ML estimates for possibly hypothetical materials (not simulated directly).

[ML-DFT-PBEsol] Mg3Ti2N4 (01-11) surface (P-3m1, No. 164): surface energy σ = 1.0 J/m2
[ML-DFT-r2SCAN] La2RuCu2 (010) surface (Cmcm, No. 63): surface energy σ = 0.6 J/m2